Surrogate-model predictions for known or invented materials (not simulated directly):

| Compound | Space group | Method | Remark | Estimated band gap [eV] |
|---|---|---|---|---|
| manganese pyroarsenate | P2_1/c | ML-DFT-HSE06 | - | 3.26 |
| Cs4Cd2GePbS8 | I-42m | ML-HSE06+D3 | - | 2.20 |
| AgNi3In4Te8 | P1 | ML-DFT-HSE06 | - | 0.52 |
| ScGaO | R-3m | ML-DFT-HSE06 | - | 0.00 |
| ordered TiGeSe0.75S0.25 | C2/m | ML-DFT-HSE06 | - | 0.00 |
| Li5PS4Cl2 | P2_1/c | ML-DFT-HSE06 | - | 4.00 |
| SmBe2ScS5 | Cm | ML-DFT-HSE06 | 4f levels left out | 2.15 |
| LiNp4Tl4Cu3Se12 | Cmcm | ML-DFT-HSE06 | - | 0.72 |